Wherever a method is named below, the value is a machine-learned estimate of what it would give, not a calculation or measurement. Some random noise has been added.

The surrogate r2SCAN+rVV10 functional places the work of separation (relaxed separated slabs minus the joined interface, per unit area, with the impurity on its preferred side) for Ag(111) on ruthenium diboride-type OsB2(210) with 1.22 ML of B between them (remark: this method has passed no lab check, and failed one on pairs that react) at 1.6 J/m².
Note on a single W interstitial immediately neighbouring one Te atom in place of a host As atom in zinc-blende GaAs: binding energy (cost of moving the two defects far apart, all species neutral) with surrogate HSE06 is about 0.23 eV.
In the case of the Ru-on-Si substitution adjacent to interstitial C in SiGe (F-43m), the pair dissociation energy (energy needed to split the neutral pair into isolated neutral defects) from surrogate HSE06 is about 1.9 eV.
According to surrogate r2SCAN, the interfacial segregation energy for substitutional Si in the interfacial region of MoAl5/Ge(111) (remark: an idealized interface) equals 0.4 eV.
[surrogate HSE06] The binding energy (energy released when two neutral defects form a neutral pair) for a pair of adjacent defects in polar orthorhombic HfO2 comprising an extra Fe atom between lattice sites and a single Sc interstitial is about 0.4 eV.
With surrogate r2SCAN, the segregation energy (minimum dopant energy over interface sites minus its energy within the semiconductor) for a single S atom replacing Si at the Pd2Ga/Si(110) interface (remark: an idealized interface) is -2.3 eV.
Entry for an interface holding 6.4 atoms/nm² of C between Nb(110) and A-type sesquioxide-type La2O3(0001) (remark: not checked against measurements): surrogate r2SCAN relaxed adhesion energy (work per area to split the interface, minimized over which surface keeps the impurity) = 1.1 J/m².
In surrogate r2SCAN, the relaxed work of separation (impurity left on the energetically preferred surface) associated with a layer of Fe(110) on a substrate of HfC(001) (rock salt structure) with 4.0e14 C atoms per square centimetre sandwiched between them (remark: not checked against measurements) is about 3.27 J/m².
Evaluating the defect-pair binding energy (all species neutral, positive for attraction) for vanadium occupying one W site adjacent to the C_S substitutional defect in bulk 2H-WS2 with surrogate HSE06 gives 0.54 eV.
The table lists the surrogate HSE06 neutral-state binding energy for the Bi-on-Se substitution in the first coordination shell of a vacant Zn site in zinc-blende ZnSe as about 1.2 eV.
The value we adopt for the surrogate HSE06 neutral-state binding energy of the nearest-neighbour configuration of one Pd atom in place of a host Ge atom and Ga substituting for Ge in SiGe, ordered as zinc blende (the real alloy is random) is about 0.0 eV.
Note on the Sn-on-Si substitution at the buried interface of EuSi2-covered Si(110) (remark: an idealized interface): energy of segregation (dopant at the optimal interface site minus dopant in the semiconductor) with surrogate r2SCAN is -1.0 eV.
Surrogate HSE06 puts the neutral binding energy (referenced to the two isolated neutral defects, positive if pairing is favoured) for the Ni interstitial paired with interstitial H at nearest-neighbour distance in TiO2 (I41/amd) at 0.24 eV.
If you need the segregation energy per dopant atom for one Al atom in place of a host Si atom at the interface of Si(111) with an overlayer of Sr (remark: an idealized interface), surrogate r2SCAN gives -1.7 eV.
